Estimated by a model fitted to DFT

hexagonal vanadium aluminum carbide (0001)/cubic zinc aluminate (111) interface | ML-predicted r2SCAN+rVV10 (remark: this method failed a lab check: work of separation) | work of separation 3.41 J/m²
cubic ytterbium(110)/orthorhombic Cu3Sn(100) interface | ML-predicted r2SCAN+rVV10 | work of separation 2.05 J/m²
L21 Co2FeAl(111)/α-Al(110) interface | ML-predicted r2SCAN+rVV10 | work of separation 4.41 J/m²
hexagonal niobium nitride (10-10)/tetragonal molybdenum disilicide (110) interface | ML-predicted r2SCAN+rVV10 | work of separation 2.11 J/m²
monoclinic lanthanum disilicate (001)/monoclinic alumina(100) interface | ML-predicted r2SCAN+rVV10 | work of separation 0.99 J/m²
orthorhombic Pd3S(001)/tetragonal molybdenum dioxide (100) interface | ML-predicted r2SCAN+rVV10 | work of separation 1.08 J/m²
Fm-3m ThSe(100) on Fm-3m ScS(100) | ML-predicted r2SCAN+rVV10 | work of separation 0.46 J/m²
L12 ScRh3(100)/tetragonal CoPt(001) interface | ML-predicted r2SCAN+rVV10 | work of separation 5.63 J/m²
Pm-3m Cu3Au(111) on Pnma Ca2Sn(100) | ML-predicted r2SCAN+rVV10 (remark: this method failed a lab check: work of separation) | work of separation 1.52 J/m²
tetragonal ditantalum boride (001)/tetragonal TiAlN2(110) [rock salt (100)] interface | ML-predicted r2SCAN+rVV10 | work of separation 3.59 J/m²
perovskite potassium magnesium hydride (110)/orthorhombic molybdenum trioxide (100) interface | ML-predicted r2SCAN+rVV10 | work of separation 0.58 J/m²
R-3 Mo3Te4(11-20) on C2/m CoGe(110) | ML-predicted r2SCAN+rVV10 | work of separation 1.08 J/m²
P63/mmc Ho(10-10) on P63mc InN(10-10) | ML-predicted r2SCAN+rVV10 (remark: this method failed a lab check: work of separation) | work of separation 3.33 J/m²
cubic carbon(110)/cubic germanium(110) interface | ML-predicted r2SCAN+rVV10 | work of separation 3.72 J/m²
cubic calcium fluoride (111)/hexagonal zinc sulfide (0001)A interface | ML-predicted r2SCAN+rVV10 | work of separation 0.31 J/m²
hexagonal NbAu2(11-20)/bcc chromium(111) interface | ML-predicted r2SCAN+rVV10 | work of separation 3.64 J/m²
niobium(110)/magnesium oxide (110) stack | ML-predicted r2SCAN+rVV10 (remark: this method failed a lab check: a work of adhesion's change between two substrates) | work of separation 2.1 J/m²
P63/mmc NbSe2(0001) on P4bm Ba2TiSi2O8(110) | ML-predicted r2SCAN+rVV10 (remark: this method failed a lab check: work of separation) | work of separation 0.6 J/m²
cubic lead sulfide (111)/hexagonal lithium phosphide (0001) interface | ML-predicted r2SCAN+rVV10 | work of separation 1.06 J/m²
cubic HoTl(111)/orthorhombic RuGa2(001) interface | ML-predicted r2SCAN+rVV10 (remark: this method failed a lab check: work of separation) | work of separation 2.46 J/m²
P6/mmm ScB2(11-20) on Pm-3m VRh3(100) | ML-predicted r2SCAN+rVV10 | work of separation 4.56 J/m²
cubic Nb3Pt(111)/hexagonal copper(II) sulfide (0001) interface | ML-predicted r2SCAN+rVV10 | work of separation 4.29 J/m²
Fm-3m YP(100) on Fm-3m Li2O(111) | ML-predicted r2SCAN+rVV10 (remark: this method failed a lab check: work of separation) | work of separation 0.48 J/m²
cubic niobium monoxide (100)/cubic lanthanum monoselenide (100) interface | ML-predicted r2SCAN+rVV10 | work of separation 2.49 J/m²